X2-type Dy2SiO5 | ML-r2SCAN + SOC | SOC-induced conduction-band spin splitting 0.0 meV
Li11TiAs5 (space group Cm) | ML-r2SCAN + SOC | SOC-induced conduction-band spin splitting 0.2 meV
Na2Sn3HfTe6 (space group C2/m) | ML-r2SCAN + SOC | SOC-induced conduction-band spin splitting 0.0 meV
Ge20H20N6O8Zn (space group P-1) | ML-r2SCAN + SOC | SOC-induced conduction-band spin splitting 0.0 meV
Ba3Ir2TeO9 (space group P-3c1) | ML-r2SCAN + SOC | SOC-induced conduction-band spin splitting 0.0 meV
In2Cu2NbSe4 (space group P42/mcm) | ML-r2SCAN + SOC | SOC-induced conduction-band spin splitting 0.0 meV
Bi7BC3O18 (space group C2/c) | ML-r2SCAN + SOC | SOC-induced conduction-band spin splitting 0.0 meV
Ge2(BF4)F3 (space group I41/a) | ML-r2SCAN + SOC | SOC-induced conduction-band spin splitting 0.0 meV
Cs2As6Te (space group P1) | ML-r2SCAN + SOC | SOC-induced conduction-band spin splitting 6.7 meV
Na2VSe3 (space group P-1) | ML-r2SCAN + SOC | SOC-induced conduction-band spin splitting 0.0 meV
Sr2CeH8 (space group Immm) | ML-r2SCAN + SOC | SOC-induced conduction-band spin splitting 0.0 meV
Ba3Sc2S6 (space group I4/mmm) | ML-r2SCAN + SOC | SOC-induced conduction-band spin splitting 0.0 meV